A fitted model's guesses:

## BeSnSbP (I2₁2₁2₁), antisite Sb on the P sublattice, at the chemical potential limit most favorable to the defect
ML-r2SCAN+rVV10 with HSE06 band edges results
remark: further charges may be stable
formation energy with Fermi level in mid gap: 0.06 eV